Machine-learning estimates, not calculations

Calculations on Fm-3m Li2O(111) on C2/c SrGa4O7(100) with surrogate r²SCAN+rVV10 yield a work of separation of 2.23 J/m².
Calculations on AlB2-type ThNi2(0001)/hexagonal zirconium(10-10) with surrogate r²SCAN+rVV10 yield a work of separation of 4.51 J/m².
With surrogate r²SCAN+rVV10, we obtain for Pm-3m Ba3SnO(100) on Cmc21 SrBi2Ta2O9(100) (remark: this method failed a lab check: work of separation) a work of separation of 1.8 J/m².
With surrogate r²SCAN+rVV10, we obtain for tetragonal pentamolybdenum trisilicide (110)/β-Co(100) a work of separation of 4.74 J/m².